Machine-learning estimates, not calculations

Within ML-predicted HSE06, the nearest-neighbour configuration of a vacancy left by a missing Zn atom and W substituting for Zn in zinc-blende ZnSe is found to have a pair binding energy (W_Zn(+1) + v_Zn(-2) → W_Zn–v_Zn(-1)) of 0.9 eV.

Within estimated HSE06, a nearest-neighbor pair of substitutional W on the Hf sublattice and Fe in place of one Hf atom in polar orthorhombic HfO2 (remark: shallow levels aren't counted) is found to have a CBM-referenced depth of ε(+2/+1) of 5.08 eV.

Within estimated HSE06, a nearest-neighbor pair of a Cd_B substitution and substitutional Ba on the B sublattice in h-BN in P63/mmc (remark: shallow levels aren't counted) is found to have a (+2/+1) level measured from the valence band maximum of 0.34 eV.

Within surrogate HSE06, Al on Si's site next to Zn on C's site in zinc-blende SiC (remark: shallow levels aren't counted) is found to have a +1/0 level below the conduction band minimum of 1.51 eV.

Be on Hf's site next to La on Hf's site in Hf0.5Zr0.5O2 in hafnia's polar orthorhombic form, with Hf and Zr in alternate (001) planes was studied in surrogate HSE06 (remark: shallow levels aren't counted), where its transition level for +1/0 relative to the VBM equals 0.76 eV.

Within ML-estimated HSE06, Ca interstitial [+2] in MoS2 (bulk 2H) is found to have a migration barrier of 1.28 eV.

La on Hf's site next to interstitial C in hafnon, HfSiO4 was studied in ML-HSE06, where its binding energy (positive if they attract) (between neutral defects) equals 3.82 eV.

The Re_Al-Be_i complex in zinc-blende AlAs was studied in ML-HSE06, where its binding energy evaluated at the valence band's top equals -1.03 eV.

Interstitial Ta in the +2 charge state in bulk 2H-WS2 was studied in ML-estimated r2SCAN, where its diffusion barrier equals 1.48 eV.

Within ML-predicted HSE06, a complex of an empty Ga lattice site and one Lu atom in place of a host Ga atom at nearest-neighbour separation in zinc-blende GaAs (remark: shallow levels aren't counted) is found to have an energy of the 0/-1 transition above the valence band top of 0.23 eV.

Within ML-estimated HSE06, Li occupying one Al site paired with one Be atom in place of a host Al atom at nearest-neighbour distance in α-Al2O3 is found to have a reaction energy gain for Be_Al(-1) + Li_Al(-2) → Be_Al–Li_Al(-3) of -0.94 eV.

Within ML-predicted HSE06, a nearest-neighbor pair of an In vacancy and Te in place of one P atom in zinc-blende InP in F-43m (remark: shallow levels aren't counted) is found to have a transition level above valence band (+1/0) of 0.26 eV.

Hf in place of one Cd atom next to In in place of one Cd atom in zinc-blende CdTe in F-43m was studied in ML-predicted HSE06, where its binding energy associated with Hf_Cd(0) + In_Cd(+1) → Hf_Cd–In_Cd(+1) equals 0.09 eV.

Within surrogate HSE06, a N_O substitution beside magnesium substituting for zinc in wurtzite ZnO is found to have an energy released by the reaction Mg_Zn(0) + N_O(0) → Mg_Zn–N_O(0) of 0.01 eV.

The Hf-on-Mg substitution and Re substituting for Mg side by side in MgO in Fm-3m was studied in estimated HSE06 (remark: shallow levels aren't counted), where its thermodynamic charge transition level (+5/+4) from the valence band equals 1.38 eV.

Vanadium diffusing interstitially in yttria in Ia-3 (bixbyite, triply positive) was studied in ML-predicted r2SCAN, where its migration barrier equals 1.96 eV.

Within surrogate HSE06, interstitial Ge diffusion in ZrSiO4 in I41/amd (zircon-type, charge 0) is found to have an activation energy for migration of 0.45 eV.

N at a site normally held by O and Ba occupying one Sn site on neighbouring sites in rutile SnO2 was studied in ML-estimated HSE06, where its fixed-charge binding energy for Ba_Sn(0) + N_O(0) → Ba_Sn–N_O(0) equals 1.49 eV.

Within surrogate HSE06, F on N's site next to Na on Ga's site in hexagonal GaN is found to have a charge-conserving binding energy for F_N(+2) + Na_Ga(-1) → F_N–Na_Ga(+1) of 2.21 eV.

A complex of Na at a Ca site and interstitial Ni in fluorite CaF2 was studied in ML-HSE06, where its binding energy evaluated at mid-gap equals 0.82 eV.

Al at a site normally held by Zr with a single Re atom replacing Zr as its nearest neighbour in monoclinic ZrO2 in P21/c was studied in estimated HSE06, where its defect-pair binding energy for Al_Zr(-1) + Re_Zr(-2) → Al_Zr–Re_Zr(-3) equals -0.16 eV.

The nearest-neighbour configuration of a single Fe atom replacing Al and Zr occupying one Al site in wurtzite AlN in P63mc was studied in ML-estimated HSE06, where its binding energy (positive if they attract) (Fe_Al(-1) + Zr_Al(+1) → Fe_Al–Zr_Al(0)) equals 0.89 eV.

Interstitial Fe carrying total charge 0 in crystalline InGaZnO4, with Ga and Zn ordered in rows was studied in ML-predicted HSE06, where its migration barrier equals 0.54 eV.

Within ML-estimated HSE06, one S atom in place of a host O atom immediately neighbouring the Nb-on-Si substitution in quartz (SiO2) in P3221 is found to have a binding energy (positive if they attract) (Fermi level at the conduction band's bottom) of 0.97 eV.